Predictions of a model fitted to DFT for real and hypothetical materials (not calculations)

Calculations on Na12BiNb3O16 (R3m, #160) with ML-r2SCAN shifted to the HSE06 gap yield an estimated energy difference ΔE (absorption onset minus band gap) of 0.281 eV. Calculations on CsCeGeSe4 (P212121, #19) with ML-r2SCAN+rVV10 shifted to the HSE06 gap yield an estimated energy difference ΔE (absorption onset minus band gap) of 0.050 eV. With ML-r2SCAN+U shifted to the HSE06 gap, we obtain for MgV3O9 (C2/c, #15) an estimated energy difference ΔE (absorption onset minus band gap) of 0.054 eV. Calculations on Ba3Zn2PtI2O12 (P4/n, #85) with ML-r2SCAN shifted to the HSE06 gap yield an estimated energy difference ΔE (absorption onset minus band gap) of 0.351 eV. Calculations on PmScSiO5 (P4/nmm) with ML-r2SCAN shifted to the HSE06 gap (remark: 4f levels left out) yield an estimated energy difference ΔE (absorption onset minus band gap) of 0.548 eV. Calculations on Cr4SbAs3Br24 (C2, #5) with ML-r2SCAN+U+rVV10 shifted to the HSE06 gap yield an estimated energy difference ΔE (absorption onset minus band gap) of 0.095 eV. Calculations on Sc3AsO7 (C2221) with ML-r2SCAN shifted to the HSE06 gap yield an estimated energy difference ΔE (absorption onset minus band gap) of 0.460 eV. With ML-r2SCAN shifted to the HSE06 gap, we obtain for RbNaSr2Ca2Tc2N8 (Pc) an estimated energy difference ΔE (absorption onset minus band gap) of 0.096 eV. Calculations on C12H12Cl2N2O3 (P-1, #2) with ML-r2SCAN+rVV10 shifted to the HSE06 gap yield an estimated energy difference ΔE (absorption onset minus band gap) of 0.058 eV. With ML-r2SCAN+rVV10 shifted to the HSE06 gap, we obtain for Be2TeSe (R3m) an estimated energy difference ΔE (absorption onset minus band gap) of 1.520 eV. With ML-r2SCAN+U shifted to the HSE06 gap, we obtain for CoGaSO6 (C2/c, #15) an estimated energy difference ΔE (absorption onset minus band gap) of 0.085 eV. With ML-r2SCAN+rVV10 shifted to the HSE06 gap, we obtain for SrGeBr4 (C2/m, #12) an estimated energy difference ΔE (absorption onset minus band gap) of 0.242 eV. With ML-r2SCAN+U shifted to the HSE06 gap, we obtain for Rb3ZnCrInMoF12 (P-1, #2) an estimated energy difference ΔE (absorption onset minus band gap) of 0.395 eV. Calculations on LaScO3 (Pnma, #62) with ML-r2SCAN shifted to the HSE06 gap yield an estimated energy difference ΔE (absorption onset minus band gap) of 0.193 eV. With ML-r2SCAN+rVV10 shifted to the HSE06 gap, we obtain for K2TcOCl5 (Pnma) an estimated energy difference ΔE (absorption onset minus band gap) of 0.091 eV. Calculations on HgMnO3 (C2/c, #15) with ML-r2SCAN+U shifted to the HSE06 gap yield an estimated energy difference ΔE (absorption onset minus band gap) of 0.203 eV. With ML-r2SCAN shifted to the HSE06 gap, we obtain for Sr2V2O7 (C2/m) an estimated energy difference ΔE (absorption onset minus band gap) of 0.095 eV. Calculations on PbCu2O2 (C2/c, #15) with ML-r2SCAN shifted to the HSE06 gap yield an estimated energy difference ΔE (absorption onset minus band gap) of 0.472 eV. With ML-r2SCAN shifted to the HSE06 gap + spin-orbit coupling, we obtain for BeAlO2(OH) (R3m, #160) an estimated energy difference ΔE (absorption onset minus band gap) of 0.146 eV. Calculations on BiGe2TaO8 (I-4m2, #119) with ML-r2SCAN shifted to the HSE06 gap yield an estimated energy difference ΔE (absorption onset minus band gap) of 0.272 eV. With ML-r2SCAN shifted to the HSE06 gap, we obtain for MnPaGa2N6 (C2/c, #15) an estimated energy difference ΔE (absorption onset minus band gap) of 0.126 eV. Calculations on LaBi3Cr4O12 (Pm, #6) with ML-r2SCAN+U shifted to the HSE06 gap yield an estimated energy difference ΔE (absorption onset minus band gap) of 0.253 eV. With ML-r2SCAN shifted to the HSE06 gap, we obtain for CaFe4O6F2 (P-1) an estimated energy difference ΔE (absorption onset minus band gap) of 0.119 eV. Calculations on GaRuF6 (R-3, #148) with ML-r2SCAN shifted to the HSE06 gap yield an estimated energy difference ΔE (absorption onset minus band gap) of 0.072 eV.